Predictions of a model fitted to DFT for materials that may not exist (not calculations).

Crystal & Functional & Remark & Rigid work of separation [J/m^2] \\
\hline
crystalline PtZr/a-Al₂O₃, interfacial oxygen 2 nm⁻² & ML-DFT-r2SCAN & a learned potential made the glass & 3.43 \\
crystalline Nb₃AlN₄/a-Al₂O₃, interfacial oxygen 7 nm⁻² & ML-DFT-r2SCAN & a learned potential made the glass & 4.12 \\
crystalline HfNi/a-HfO₂ & ML-DFT-r2SCAN & a learned potential made the glass & 3.96 \\
crystalline Au3Zr on amorphous ZrO2 & ML-DFT-r2SCAN & a learned potential made the glass & 2.53 \\
crystalline ZrAuN2 on amorphous HfSiO4 with 7 O/nm² between them & ML-DFT-r2SCAN & a learned potential made the glass & 2.34 \\
crystalline Mo3WN4 on amorphous Al2O3 with 7 O/nm² between them & ML-DFT-r2SCAN & a learned potential made the glass & 2.80 \\
crystalline TiN on amorphous Al2O3 with 4.5 O/nm² between them & ML-DFT-r2SCAN & a learned potential made the glass & 4.01 \\
crystalline Ni₃Ir/a-HfO₂ & ML-DFT-r2SCAN & a learned potential made the glass & 1.59 \\
Nb₃Ba/a-SiO₂ & ML-DFT-r2SCAN & a learned potential made the glass & 2.15 \\
Tc₃Ir/a-SiO₂ & ML-DFT-r2SCAN & a learned potential made the glass & 1.20 \\
crystalline V₃NbC₄/a-Al₂O₃, interfacial oxygen 4.5 nm⁻² & ML-DFT-r2SCAN & a learned potential made the glass & 2.29 \\
crystalline CrNi/a-HfO₂, interfacial oxygen 7 nm⁻² & ML-DFT-r2SCAN & a learned potential made the glass & 2.50 \\